Surrogate-model predictions

formula & method & remark & result \\
\hline
fcc Co (100)/BaHCl (001) & estimated r²SCAN+rVV10 & this method failed a lab check: work of separation & ideal work of separation (W$_{sep}$) 0.44 J/m² \\
Pt$_{3}$Sn (111)/CaF$_{2}$ (110) & estimated r²SCAN+rVV10 & this method failed a lab check: a work of adhesion's change between two substrates & separation work 0.57 J/m² \\
ZrGe (001)/Mo$_{5}$Ge$_{3}$ (110) & estimated r²SCAN+rVV10 & - & ideal work of separation (W$_{sep}$) 2.92 J/m² \\
CoPt (001)/LaGaO$_{3}$ (100) & estimated r²SCAN+rVV10 & this method failed a lab check: work of separation & ideal work of separation (W$_{sep}$) 1.99 J/m² \\
Pnma Ni2Ge(100) on Pnma YF3(101) & estimated r²SCAN+rVV10 & this method failed a lab check: work of separation & ideal work of separation (W$_{sep}$) 0.53 J/m² \\
Zn (0001)/baddeleyite-type HfO$_{2}$ (001) & estimated r²SCAN+rVV10 & this method failed a lab check: a work of adhesion's change between two substrates & separation work 0.76 J/m² \\
VP (10-10)/LuS (100) & estimated r²SCAN+rVV10 & - & ideal work of separation (W$_{sep}$) 1.66 J/m² \\
Mo (110)/RuO$_{2}$ (100) & estimated r²SCAN+rVV10 & this method has passed no lab check, and failed one on pairs that react & separation work 4.25 J/m² \\